Surrogate-model predictions:

Calculations on a film of L21 Co₂FeAl(110) on orthorhombic SrZrO₃(001) with ML-r²SCAN+rVV10 with HSE06 band edges (remark: this method failed a lab check) yield an electron barrier of 1.32 eV.